Estimates, from a fitted model

Columns: ML-estimated band gap [eV]; ML-estimated enthalpy of formation from the elements [eV/at.]; ML-estimated atomic volume [Å³]
ZnS0.5O0.5 2.97 -1.39 15.62
Mo2O9SrTe 3.14 -2.09 14.00
SbNaMn2O7 1.68 -1.84 11.32
Mg6Ca5H8N10 3.45 -0.81 11.69
KHo2Cs3S5 (potassium holmium cesium sulfide) 3.14 -1.87 32.0
CaNd2ZnS5 (calcium neodymium zinc sulfide) 2.51 -2.06 21.8
Na2.4YAg0.6Cl6 (sodium yttrium silver chloride) 4.86 -2.14 25.6
Li0.9Br0.1ZnPO4 6.18 -2.44 12.29
LiV0.6Ga0.4SiO4 2.80 -2.78 10.46
Mn5Re3O16 [P63cm] 1.56 -1.88 11.60
RbNa7Fe2O6 2.07 -1.57 15.92
Nd2Hf2S7 (neodymium hafnium sulfide) 1.54 -2.10 21.7
Cs2F6In1.98Rb0.02 4.58 -2.73 20.1
ZnO0.96F0.04 3.34 -1.83 12.15
VCuAg2Te4 (vanadium copper silver telluride) 0.55 -0.21 28.4
Ta2Lu2BaCs2Se10 1.56 -1.54 31.0